Surrogate-model predictions

Q: What does ML-estimated r²SCAN+rVV10 give for a ZrGe(001)/La3TaO7(110) junction (remark: this method failed a lab check: work of separation)?
A: The work of separation is 2.09 J/m².